A fitted model's guesses for possibly hypothetical materials (not simulated directly)

Ge₂BiSb₃O₁₀ (Cm, monoclinic) / ML-r2SCAN / static dielectric constant ε0 16.1
SrSnO₃(010) with a CaMoO₄(101) overlayer / ML-r2SCAN+rVV10 (remark: this method failed a lab check) / work of separation W_sep 1.25 J/m^2
Gd₃Si₅/InGaP₂(110) interface / ML-r2SCAN / interfacial energy γ -0.22 J/m^2
amorphous K oxynitride with 7% N / ML-r2SCAN+rVV10 (remark: a learned potential made the glass) / gravimetric density 3.05 g/cm3